Approximate values from a learned model for real and hypothetical materials.

ML-r²SCAN+rVV10 run on monoclinic La₂NiGa (space group P2₁/m) finished: theoretical density = 6.79 g cm⁻³
ML-r²SCAN run on Tl2Hg (space group I4/mmm) finished: theoretical density = 11.7 g cm⁻³
ML-r²SCAN run on trigonal Ba₃Sc₂ZrO₉ (space group P3̄m1) finished: theoretical density = 5.59 g cm⁻³
ML-r²SCAN+rVV10 run on hexagonal Ba₃AlN₃ (space group P6₃/m) finished: theoretical density = 4.99 g cm⁻³